Approximate values from a learned model for real and hypothetical materials (not calculations):

ML-BEEF-vdW, on RPBE's structures gives the (001) surface of La4NiGe (space group C2/c) a H adsorption energy (BEEF-vdW) of -0.73 eV.

an ML model of the study of adsorption in HSE06 (starting from r2SCAN's structures) predicts that the In4TiSe4S4(11-20) surface (space group R3m) has an OH adsorption energy (HSE06) of 0.46 eV.

ML-DFT-r2SCAN predicts that the InTi3C2 MAX phase(10-10) surface has an E_ads(H) from r2SCAN of -0.66 eV.

ML-DFT-r2SCAN predicts that the Y8FeIn3(11-20) surface (space group P6_3mc) has an E_ads(Cl) from r2SCAN of -3.42 eV.

ML-RPBE predicts that the Ni3Ge(1 1 1) surface (space group Pm-3m) has a H adsorption energy (RPBE) of -0.75 eV.

ML-DFT-r2SCAN predicts that the (10-11) surface of Ir3AlN (space group R-3m) has an E_ads(N) from r2SCAN of -0.26 eV.

ML-RPBE predicts that the Na2ZnCdAs2(1 1 2) surface (space group P4/nmm) has a RPBE-calculated adsorption energy E_ads for OH of 0.09 eV.

an ML model of the study of adsorption in HSE06 (starting from r2SCAN's structures) predicts that the ScPbSnGa(0 1 0) surface (space group Cmcm) has a ΔE_O* (HSE06) of 0.34 eV.

an ML model of the study of adsorption in HSE06+D4 (starting from r2SCAN's structures) predicts that the SrLa2SbN(1 1 7) surface (space group P4/mmm) has an adsorption energy E_ads of H2O calculated using HSE06 with the D4 dispersion correction of -1.04 eV.

an ML model of the study of adsorption in HSE06+D4 (starting from r2SCAN's structures) gives the Mg10InAg8Sn(2 0 1) surface (space group Cmmm) an adsorption energy E_ads of COOH calculated using HSE06 with the D4 dispersion correction of -1.39 eV.

an ML model of the study of adsorption in HSE06+D4 (starting from r2SCAN's structures) gives the Sc2VGaC(1 0 3) surface (space group P4/mmm) a H adsorption energy (HSE06+D4) of -1.19 eV.

ML-RPBE predicts that the Ga9Te8(1 0 0) surface (space group P1) has a H adsorption energy (RPBE) of 0.20 eV.

ML-RPBE predicts that the SrScSi(0 0 1) surface (space group I4/mmm) has a S adsorption energy (RPBE) of -2.23 eV.

ML-RPBE gives the TiCoNiGa(1 1 0) surface (space group F-43m) a N adsorption energy (RPBE) of -1.40 eV.

ML-RPBE predicts that the Ag5Au6(1 2 3) surface (space group Immm) has a H adsorption energy (RPBE) of 0.21 eV.

an ML model of the study of adsorption in HSE06+D4 (starting from r2SCAN's structures) predicts that the (010) surface of Sc2PdAs (space group Cmcm) has an O adsorption energy (HSE06+D4) of -0.14 eV.